Estimates for ideal, clean interfaces

Formula & Theory & Remark & Work of separation [J/m²] \\
\hline
P63/mmc Ti2AlC(0001) on Cmce KO(111) & ML-estimated r²SCAN+rVV10 & this method failed a lab check: work of separation & 0.44 \\